# Neural-network predictions for known or invented materials (not calculations)

At the ML-DFT-r2SCAN level, Sc4Mo4N4O3 in P4/mmm shows a shear sound velocity of 4.5 km/s.

At the ML-DFT-r2SCAN level, tetragonal Sr8Ge11RuO32 in #87 shows a μ_0M_s of 0.02 T.

According to ML-DFT-r2SCAN, tetragonal WTaPd2 in #139 has a minimum Drude plasma frequency over polarization directions of 4.5 eV.

According to ML-r2SCAN+rVV10, monoclinic Ba3Au2As4 in #12 has a mean interband ε″ (800–2500 nm) of 14.

At the ML-DFT-r2SCAN level, rhombohedral CaCu2Al in #166 shows a spectral position of the reflectivity minimum of 439 nm.

At the ML-r2SCAN+rVV10 level, Ta(110) on a TiC(001) (rock salt type) substrate (remark: this method failed a lab check) shows an effective work of adhesion min(W_sep, 2γ_metal) of 4.0 J m-2.

According to ML-r2SCAN+rVV10, monoclinic Ba2CdSbP in #11 has a hole DOS effective mass of 0.4 m0.

According to ML-DFT-r2SCAN, rhombohedral AsCo4 in #166 has an average volume per atom of 12 Å³/atom.